Output of a DFT surrogate for real and hypothetical materials (not calculations).

| compound | functional | remark | average distance between bonded atoms [Å] |
|---|---|---|---|
| a-(GeO2)0.953(Y2O3)0.047 | ML-r2SCAN+rVV10 | a learned potential made the glass | 1.829 |
| Zr55Ni22Ir9B14 metallic glass | ML-DFT (r2SCAN) | a learned potential made the glass | 2.888 |
| amorphous Ga31Ge17Se32Te20 | ML-r2SCAN+rVV10 | a learned potential made the glass | 2.546 |
| a-Al0.5Si0.27B0.12Zr0.11O0.991N0.466 | ML-r2SCAN+rVV10 | a learned potential made the glass | 1.811 |
| a-Bi9Sb7Te13Se71 | ML-r2SCAN+rVV10 | a learned potential made the glass | 2.572 |
| amorphous B56H44 at 2.133 g/cm³ | ML-r2SCAN+rVV10 | a learned potential made the glass | 1.749 |
| amorphous In65Ba21Sn8Ga6 oxide | ML-r2SCAN+rVV10 | a learned potential made the glass | 2.286 |
| a-Ga6Si64Te6Se24 | ML-r2SCAN+rVV10 | a learned potential made the glass | 2.393 |
| a-Al48N52 (2.252 g/cm3) | ML-r2SCAN+rVV10 | a learned potential made the glass | 1.805 |
| amorphous Sb15Ge2Te83 | ML-r2SCAN+rVV10 | a learned potential made the glass | 2.872 |
| a-Si0.9Mg0.1O1.244N0.437 | ML-r2SCAN+rVV10 | a learned potential made the glass | 1.705 |
| a-Si55P25Se20 | ML-r2SCAN+rVV10 | a learned potential made the glass | 2.323 |
| Co66Fe27Hf7 metallic glass | ML-DFT (r2SCAN) | a learned potential made the glass | 2.578 |
| a-(SnO2)0.47(ZnO)0.38(MgO)0.15 | ML-r2SCAN+rVV10 | a learned potential made the glass | 2.041 |
| amorphous Se84Co16 oxynitride with 5% N | ML-r2SCAN+rVV10 | a learned potential made the glass | 1.886 |
| a-(In2O3)0.714(SiO2)0.214(Ga2O3)0.071 | ML-r2SCAN+rVV10 | a learned potential made the glass | 2.092 |
| amorphous Nb70Ti30 oxide | ML-r2SCAN+rVV10 | a learned potential made the glass | 1.949 |
| a-B73H27 (at.%, 1.372 g/cm3) | ML-r2SCAN+rVV10 | a learned potential made the glass | 1.789 |
| amorphous N at 3.394 g/cm³ | ML-r2SCAN+rVV10 | a learned potential made the glass | 1.611 |
| a-Si18P28H54 (2.104 g/cm3) | ML-r2SCAN+rVV10 | a learned potential made the glass | 2.172 |
| amorphous Ge20As10Se70 | ML-r2SCAN+rVV10 | a learned potential made the glass | 2.388 |
| a-(Al2O3)0.785(Y2O3)0.084(HfO2)0.131 | ML-r2SCAN+rVV10 | a learned potential made the glass | 1.897 |
| amorphous Hf82Ba18 oxide | ML-r2SCAN+rVV10 | a learned potential made the glass | 2.260 |
| a-(Nb2O5)0.642(Al2O3)0.245(TiO2)0.113 | ML-r2SCAN+rVV10 | a learned potential made the glass | 1.918 |